Surrogate-model predictions

beta-Si3N4, complex of substitutional Hf on the Si sublattice and a V_Si vacancy by ML-predicted HSE06 (remark: shallow levels aren't counted) => -2/-3 level relative to the VBM 3.12 eV
c-In2O3, complex of a N_O substitution and a Ti_In substitution by estimated HSE06 (remark: shallow levels aren't counted) => thermodynamic +5/+4 level above the valence band 0.61 eV